These calculated values have been blurred a little, so none is exact.

For Sn(100) on a Sb2Te3(0001) substrate (remark: this method failed a lab check: work of separation), the W_sep at the approximate r2SCAN+rVV10 level of theory is 0.21 J m⁻².
The approximate r2SCAN+rVV10 prediction for the W_sep of Ni3Si(111) on a GaPO4(0001) substrate (remark: this method failed a lab check: work of separation) is 1.84 J m⁻².
Turning to SrCaSi(001) on a HfS2(0001) substrate, the approximate r2SCAN+rVV10 W_sep amounts to 0.7 J m⁻².
Our approximate r2SCAN+rVV10 estimate of the W_sep for R3c BiFeO3(11-20) on F-43m AlSb(110) is 0.85 J m⁻².
Based on approximate r2SCAN+rVV10, the W_sep for P-3m1 Ba3MgNb2O9(11-20) on P2/c ZnWO4(110) is estimated at 1.28 J m⁻².
Turning to CaGe2O5(010) on a BiOBr(001) substrate, the approximate r2SCAN+rVV10 W_sep amounts to about 0.31 J m⁻².
This section concerns MnPt(101) on an OsAs2(010) substrate (remark: this method failed a lab check: work of separation), whose W_sep in approximate r2SCAN+rVV10 is about 2.26 J m⁻².
Checked the approximate r2SCAN+rVV10 W_sep for TaN(10−10) (tungsten carbide structure) covered by Cu(001) and got about 1.41 J m⁻².
In the approximate r2SCAN+rVV10 description of AgAlSe2(101) on a CrN(100) substrate, the W_sep is 1.23 J m⁻².
With exchange and correlation described by approximate r2SCAN+rVV10, the W_sep for Fm-3m Au(111) on Fm-3m Cu(111) is 2.94 J m⁻².
For TaN(10-10) (P-6m2) on a Nb3Pt(110) substrate, the approximate r2SCAN+rVV10 W_sep is about 3.85 J m⁻².
